compound  space group  method  longitudinal sound speed [km/s]
Ba2InSi3 (barium indium silicide)  Cm  ML-r²SCAN  4.5
Nb3CoSn3O13 (niobium cobalt tin oxide)  Pmm2  ML-r²SCAN  6.6
Sn2Ga8Al intermetallic  P4/mmm  ML-r²SCAN  3.3
BaGdNi2O5 (barium gadolinium nickel oxide)  Pmma  ML-r2SCAN+U  5.7